Estimates for ideal, clean interfaces

Ni3Sn4(100) (C2/m)/La2O2S(0001) (P-3m1) interface
functional: estimated r2SCAN+rVV10
remark: this method failed a lab check: work of separation
ideal work of separation: 1.3 J m⁻²

P63/m Si3N4(10-10) on Pnnm OsP2(010)
functional: estimated r2SCAN+rVV10
ideal work of separation: 1.8 J m⁻²

P4/mbm Mo3B2(100) on Fm-3m TiC(100)
functional: estimated r2SCAN+rVV10
ideal work of separation: 4.3 J m⁻²

HfZrO4(102) (P21) [ferroelectric hafnia (210)]/GeO2(10-10) (P3121) interface
functional: estimated r2SCAN+rVV10
ideal work of separation: 3 J m⁻²

P63/mmc Ti2AlC(0001) on F-43m GaAs(111)A
functional: estimated r2SCAN+rVV10
remark: this method failed a lab check: work of separation
ideal work of separation: 3.1 J m⁻²

Hf5Si3(10-11) (P63/mcm)/RbSmO2(0001) (R-3m) interface
functional: estimated r2SCAN+rVV10
remark: this method failed a lab check: work of separation
ideal work of separation: 0.5 J m⁻²

Ca2Ta2O7(110) (Fd-3m)/Ge(111) (Fd-3m) interface
functional: estimated r2SCAN+rVV10
ideal work of separation: 0.7 J m⁻²

TiAl3(101) (I4/mmm)/W(110) (Im-3m) interface
functional: estimated r2SCAN+rVV10
ideal work of separation: 4.3 J m⁻²

R-3m RbLuO2(10-14) on P41212 TeO2(110)
functional: estimated r2SCAN+rVV10
ideal work of separation: 1.3 J m⁻²

PtSi(100) (Pnma)/V2AlC(0001) (P63/mmc) interface
functional: estimated r2SCAN+rVV10
ideal work of separation: 4.4 J m⁻²

Ti3InN(110) (Pm-3m)/Cr3Si(100) (Pm-3n) interface
functional: estimated r2SCAN+rVV10
ideal work of separation: 4.7 J m⁻²

VN(100) (Fm-3m)/KSnAs(10-10) (P63mc) interface
functional: estimated r2SCAN+rVV10
remark: this method failed a lab check: work of separation
ideal work of separation: 0.8 J m⁻²

Pm-3m TmIn3(111) on Pm-3m BaNbO3(111)
functional: estimated r2SCAN+rVV10
ideal work of separation: 2.3 J m⁻²

F-43m BeTe(100) on R-3m NaLuS2(10-14)
functional: estimated r2SCAN+rVV10
ideal work of separation: 0.9 J m⁻²

Pt2Si(100) (I4/mmm)/TaAs(001) (I41md) interface
functional: estimated r2SCAN+rVV10
ideal work of separation: 4.1 J m⁻²

V(110) (Im-3m)/HfO2(110) (Pca21) interface
functional: estimated r2SCAN+rVV10
remark: this method failed a lab check: work of separation
ideal work of separation: 3.1 J m⁻²

HfIr3(100) (Pm-3m)/YGe(111) (Cmcm) interface
functional: estimated r2SCAN+rVV10
ideal work of separation: 4.6 J m⁻²

YCo5(11-21) (P6/mmm)/Ti(10-10) (P63/mmc) interface
functional: estimated r2SCAN+rVV10
ideal work of separation: 4.6 J m⁻²

Al2O3(0001) (R-3c)/BaTe3(101) (P-421m) interface
functional: estimated r2SCAN+rVV10
ideal work of separation: 1.1 J m⁻²

CsS(101) (Immm)/RbTbSe2(10-14) (R-3m) interface
functional: estimated r2SCAN+rVV10
ideal work of separation: 0.4 J m⁻²

RbErO2(10-14) (R-3m)/TiS3(001) (P21/m) interface
functional: estimated r2SCAN+rVV10
ideal work of separation: 0.5 J m⁻²

P4/mmm MnIr(101) on C2/m MgV2O6(001)
functional: estimated r2SCAN+rVV10
remark: this method failed a lab check: work of separation
ideal work of separation: 1.3 J m⁻²

La2Hf2O7(110) (Fd-3m)/Na2PtO2(001) (Immm) interface
functional: estimated r2SCAN+rVV10
ideal work of separation: 0.7 J m⁻²

TlInSe2(100) (I4/mcm)/Na2HgO2(001) (I4/mmm) interface
functional: estimated r2SCAN+rVV10
ideal work of separation: 0.2 J m⁻²

Pm-3m SrHg(110) on P-3m1 MgCl2(0001)
functional: estimated r2SCAN+rVV10
remark: this method failed a lab check: work of separation
ideal work of separation: 0.3 J m⁻²

K(110) coating on Al2O3(11−20) (corundum type)
functional: estimated r2SCAN+rVV10
remark: this method failed a lab check: a work of adhesion's change between two substrates
ideal work of separation: 0.7 J m⁻²

Ni2In3(10-10) (P-3m1)/CrB4(100) (Pnnm) interface
functional: estimated r2SCAN+rVV10
ideal work of separation: 3.4 J m⁻²

ZrO2(100) (Pca21)/BaTe(100) (Fm-3m) interface
functional: estimated r2SCAN+rVV10
ideal work of separation: 0.9 J m⁻²

Ir(111) coating on wurtzite-structured AlN(11−20)
functional: estimated r2SCAN+rVV10
remark: this method failed its lab check
ideal work of separation: 2.4 J m⁻²

ZrSi2(021) (Cmcm)/YNi2(100) (Fd-3m) interface
functional: estimated r2SCAN+rVV10
ideal work of separation: 3.4 J m⁻²

Fm-3m Yb(100) on P6/mmm ZrB2(11-20)
functional: estimated r2SCAN+rVV10
ideal work of separation: 2.4 J m⁻²

Ta2C(01-11) (P-3m1)/Co2FeAl(110) (Fm-3m) interface
functional: estimated r2SCAN+rVV10
ideal work of separation: 4 J m⁻²